# Surrogate-model predictions for known or invented materials

We ran ML-r²SCAN+rVV10 on hexagonal W7MoO16 (P-6m2, No. 187) and found that its isotope-pure κph at T = 300 K, averaged over directions (BTE, r2SCAN) is 58 W/m·K.
We ran ML-HSE06 on orthorhombic TlAg31S16 (Imm2, No. 44) and found that its predicted band gap is 1.42 eV.
We ran ML-r2SCAN on Ir3Ta on top of amorphous Al2O3, with 4.5 O/nm² at the interface (remark: a learned potential made the glass; this method failed a lab check) and found that its effective work function of the metal on the dielectric is 5.25 eV.
When quartz-structured SiO2(0001) with an Ag(001) overlayer is calculated with ML-r²SCAN+rVV10 with HSE06 band edges, the n-type Schottky barrier is 1.93 eV.
When orthorhombic Zr2V3Mo12RuO49 (Cmc21, No. 36) is calculated with ML-r2SCAN (remark: without LO-TO splitting), the maximum zone-center phonon frequency (no LO-TO splitting) is 1058 1/cm.
When orthorhombic Sr3Pd3In (Cmcm, No. 63) is calculated with ML-r2SCAN, the incompressibility is 50.4 GPa.
We ran an ML model of a dielectric-dependent hybrid + spin-orbit coupling on the NaSbO3/CaSnO3 interface on Ba0.5Pb0.5Zr0.5Ge0.5O3(001) (remark: this method failed a lab check) and found that its conduction-band offset (CaSnO3 minus NaSbO3) is 1.64 eV.
When hexagonal Al2Sn (P-62m, No. 189) is calculated with ML-r2SCAN (remark: without LO-TO splitting), the maximum zone-center phonon frequency (no LO-TO splitting) is 285 1/cm.
We ran ML-r²SCAN with HSE06 band edges on F at the S position in cubic RuS2 (Pa-3, No. 205) (remark: further charges may be stable) and found that its (0/1-) acceptor level above the valence band is 1.56 eV.
When tetragonal Sc2Au2Mg(3 1 0) (P4/mbm, No. 127) is calculated with ML-r2SCAN, the specific surface energy is 1.29 J/m2.
We ran ML-r²SCAN+rVV10 on a-Hf0.39Ti0.3Zn0.24Si0.07O1.76 (remark: a learned potential made the glass) and found that its E_form is -3.16 eV atom⁻¹.
When Zr0.87B0.13 metallic glass is calculated with ML-r2SCAN (remark: a learned potential made the glass), the mass density (ρ) is 6.38 g/cm^3.